Neither calculated nor measured, every value below is a machine-learned model's estimate of what the named method would find. Some random noise has been added.

Question: For the Zr adatom and a vacancy left by a missing S atom in adjacent positions in the ML WS2 lattice, what is the pair dissociation energy (energy needed to split the neutral pair into isolated neutral defects) in surrogate HSE06? Answer: about 3.4 eV.
For one Si atom in place of a host Ge atom at the interface between CaSi and Ge(110) (remark: an idealized interface), the surrogate r2SCAN interface segregation energy is 0.3 eV.
Q: What is the surrogate r2SCAN bulk-to-interface segregation energy for the Yb/Ge(110) heterointerface hosting the Se-on-Ge substitution (remark: an idealized interface)? A: -4.3 eV.
The value we adopt for the surrogate HSE06 pairing energy (neutral pair from neutral constituents, positive = bound) of Ge_Ti-As_O in anatase TiO₂ is 0.0 eV.
The value we adopt for the surrogate r2SCAN segregation energy (minimum dopant energy over interface sites minus its energy within the semiconductor) of TaNi2Ga (relaxed from COD 1522471) on Si(110) with a single Fe interstitial at the interface (remark: an idealized interface) is -1.82 eV.
For the minimum segregation energy (interface minus semiconductor interior, at the most favourable site) for substitutional Zn on the Si site at the interface of SiGe(100) with an overlayer of TaRu (relaxed from COD 1523017) (remark: an idealized interface), the surrogate r2SCAN value is about -0.92 eV.
Method: surrogate r2SCAN; property: relaxed interfacial work of separation; structure: an interface holding 9.8 atoms of S per square nanometre between Sb(0001) and C54-type TiSi2(111) (remark: not checked against measurements); value: 0.3 J m⁻².
Modelling LaOBr(001) coated with Ni(111), with O at 5.8 atoms per nm² at the boundary (remark: this method failed a lab check: a work of adhesion's change between two substrates) with surrogate r2SCAN+rVV10, one finds that the relaxed adhesion energy (work per area to split the interface, minimized over which surface keeps the impurity) is 0.6 J m⁻².
Applied to interstitial Na at the junction of Hf5Ge3 and Ge(111) (remark: an idealized interface), surrogate r2SCAN gives the segregation energy per dopant atom as about -0.3 eV.
At the surrogate r2SCAN level, the dopant segregation energy (best interface site relative to the semiconductor interior, negative if the interface is preferred) for an interstitial Pt atom at the interface between a-Al0.6Ti0.4O1.7 and Si(100) (remark: an idealized interface; a learned potential made the glass) is about -1.2 eV.
Note on the interface between Rh(111) and α-cristobalite-type SiO2(101) containing 3.7 atoms/nm² of F (remark: this method failed a lab check: a work of adhesion's change between two substrates): impurity-modified work of separation with surrogate r2SCAN+rVV10 is 0.9 J m⁻².
For vanadium on a lattice site next to an interstitial H atom in diamond-cubic Ge, the surrogate HSE06 binding energy (positive if they attract) (between neutral defects) is 1.3 eV.
